Machine-learning estimates, not calculations

## ZrO2 (P21/c), Cd_Zr with a neighbouring V_Zr in charge state -6, monoclinic
surrogate r2SCAN results
kinetic barrier to long-range diffusion: 2.24 eV

## SiC, Ti_int [+2], 3C
ML-predicted r2SCAN results
hopping barrier for long-range diffusion: 2.25 eV

## polar orthorhombic HfO2, Ba_i [+2]
ML-r2SCAN results
migration energy: 1.91 eV

## LiTaO3 (R3c), +3 state of Ru on interstitial sites, rhombohedral
ML-predicted r2SCAN results
migration barrier: 2.34 eV

## rock-salt MgO, Nb(Mg) diffusing via V(Mg), q = +1
ML-predicted r2SCAN results
migration barrier: 3.67 eV

## zinc-blende CdTe, Ta_i in charge state +2
surrogate r2SCAN results
migration barrier: 1.29 eV

## α-quartz SiO2, +3 state of interstitially diffusing Y
ML-estimated r2SCAN results
long-range migration barrier: 0.51 eV

## GeO2, I on interstitial sites in the +1 charge state, α-quartz
ML-predicted HSE06 results
activation energy for migration: 0.87 eV

## ZnSe, interstitial Ga carrying total charge +3, zinc-blende
ML-predicted r2SCAN results
migration barrier: 1.27 eV